# Properties predicted by machine learning

compound	space group	system	functional	remark	(+/0) charge transition level below the CBM [eV]
Li2RbBO3	Pmmn	lithium self-interstitial	ML-hybrid DFT (HSE06)	further charges may be stable	0.3
silicon (Si)	Fd-3m	phosphorus on a lattice site	ML-r²SCAN with HSE06 band edges	further charges may be stable	0.0
SrCaSi (strontium calcium silicide)	Pnma	gadolinium atom occupying a strontium lattice site	ML-r²SCAN with HSE06 band edges	further charges may be stable; 4f levels left out	0.0
GaIn7N8	Cm	N vacancy	ML-r²SCAN with HSE06 band edges	further charges may be stable	0.0
Bi6ZnO7(PO4)2	C2	Cu on Zn's site	ML-hybrid DFT (HSE06)	further charges may be stable	3.0
InAg2BS4	I-4	indium antisite on the boron site	ML-r²SCAN with HSE06 band edges	further charges may be stable	2.2
ZrW2O8	C2/m	W on Zr's site	ML-hybrid DFT (HSE06)	further charges may be stable	1.3
MgCaGe2O6	C2/c	europium atom occupying a calcium lattice site	ML-hybrid DFT (HSE06)	further charges may be stable	1.8
Cd2ZnSe3	Imm2	Nd on Cd's site	ML-r²SCAN+rVV10 with HSE06 band edges	further charges may be stable; 4f levels left out	0.0
MgZrN2 (magnesium zirconium nitride)	I41/amd	niobium atom occupying a zirconium lattice site	ML-DD-RSH-CAM	further charges may be stable	0.0
SiSe2	P21/c	Cr on Si's site	ML-hybrid DFT (HSE06)	further charges may be stable	3.1
CaZn3O4	Cm	Er on Ca's site	ML-r²SCAN with HSE06 band edges	further charges may be stable; 4f levels left out	0.0
Zn2SnSiN4	Pmn21	Al on Zn's site	ML-hybrid DFT (HSE06)	further charges may be stable	0.0
KCu2NbSe4 (potassium copper niobium selenide)	Ama2	magnesium atom occupying a copper lattice site	ML-r²SCAN+rVV10 with HSE06 band edges	further charges may be stable	0.7
Na5H7Se4O18	P-1	nitrogen atom occupying an oxygen lattice site	ML-DD-RSH-CAM	further charges may be stable	4.9
SbSi3N5	P212121	interstitial Si	ML-DD-RSH-CAM	further charges may be stable	1.9
B2P2O7F2	C2	O on B's site	ML-hybrid DFT (HSE06)	further charges may be stable	6.7
cobalt sulfarsenide (CoAsS)	Pmn21	iodine atom occupying a sulfur lattice site	ML-r²SCAN with HSE06 band edges	further charges may be stable	0.0
Ba3Ho2O6 (barium holmium oxide)	I4/mmm	holmium antisite on the oxygen site	ML-hybrid DFT (HSE06)	further charges may be stable; 4f levels left out	0.6
ruthenium disulfide (RuS2)	Pa-3	carbon atom occupying a sulfur lattice site	ML-r²SCAN with HSE06 band edges	further charges may be stable	0.9
Fr2S2 (francium sulfide)	Immm	phosphorus atom occupying a sulfur lattice site	ML-r²SCAN+rVV10 with HSE06 band edges	further charges may be stable	2.1
sodium monophosphide (NaP)	P212121	oxygen atom occupying a phosphorus lattice site	ML-r²SCAN with HSE06 band edges	further charges may be stable	1.3
Ca3Al2N4 (calcium aluminum nitride)	C2/c	silicon atom occupying an aluminum lattice site	ML-r²SCAN with HSE06 band edges	further charges may be stable	0.0
Bi4Ti3S12 (bismuth titanium sulfide)	Cm	hydrogen in an interstitial position	ML-hybrid DFT (HSE06)	further charges may be stable	0.0
Sr4CaO5 (strontium calcium oxide)	I4/m	manganese atom occupying a calcium lattice site	ML-r²SCAN with HSE06 band edges	further charges may be stable	2.9
HgLiAgSiS4	I-4	holmium atom occupying a mercury lattice site	ML-DD-RSH-CAM	further charges may be stable; 4f levels left out	0.2
magnesium pyrovanadate (Mg2V2O7)	P21/c	hydrogen in an interstitial position	ML-DD-RSH-CAM	further charges may be stable	2.6
AgZn2GaSe4 (silver zinc gallium selenide)	I-42m	aluminum atom occupying a zinc lattice site	ML-hybrid DFT (HSE06)	further charges may be stable	0.0
CuGaSe2	I-42d	Se on Ga's site	ML-hybrid DFT (HSE06)	further charges may be stable	1.0
aluminum nitride (AlN)	Fm-3m	germanium atom occupying an aluminum lattice site	ML-DD-RSH-CAM	further charges may be stable	2.4
orthorhombic barium indate	-	tin atom occupying an indium lattice site	ML-DD-RSH-CAM	further charges may be stable	0.2